At the ML-r2SCAN meta-GGA level, Na5AuO4 in C2/m, #12 shows a high-frequency dielectric constant ε∞ (r2SCAN) of 3.26.

At the ML-r2SCAN with HSE06 band edges level, Cr3Si on AlGaN2(000-1) (remark: this method failed a lab check) shows a barrier height ΦBn of 1.57 eV.

At the ML-r2SCAN meta-GGA level, Y6Mg3Sc3Te4Ru2 in Cmmm, #65 shows a plasma energy ħω_p (r2SCAN) of 2.07 eV.

At the ML-HSE06 hybrid DFT level, IrB (iridium monoboride) in P63mc, #186 shows an estimated electronic band gap of 0.00 eV.

According to ML-r2SCAN meta-GGA, the neutral point defect V(Se) in Mg2B2Se5 in P-1, #2 (μ_Se at the Se-rich limit) has an E_form of 2.56 eV.

According to ML-r2SCAN meta-GGA, Cr at infinite dilution in Fe (iron) in Im-3m, #229 has a solution energy relative to the elemental solute of 0.10 eV.

At the ML-r2SCAN and HSE06 level, Ca2InF7 in P21/c, #14 shows a static dielectric constant κ of 8.5.

According to ML-r2SCAN meta-GGA, Ba4TiMnIn8Pd6 in Cm, #8 has a formation energy from the elements of -0.58 eV per atom.

According to ML-r2SCAN meta-GGA, a crystalline Hf3Ta electrode on a-HfSiO4, with 4.5 O/nm² at the interface (remark: a learned potential made the glass; this method failed a lab check) has an effective workfunction Φ_eff of 3.95 eV.

According to ML-r2SCAN meta-GGA, YAg/β-Ga2O3 (100) has an interfacial energy γ of -5.05 J m⁻².

At the ML-r2SCAN meta-GGA level, a (001) slab of ScPaSe4 in C2/m, #12 shows a surface energy per unit area of 0.08 J m⁻².

At the ML-r2SCAN+rVV10 level, amorphous Sr-Si-O-N (cation ratio Sr:Si = 52:48, N/(N+O) = 0.38) (remark: a learned potential made the glass) shows a gravimetric density of 3.86 g cm⁻³.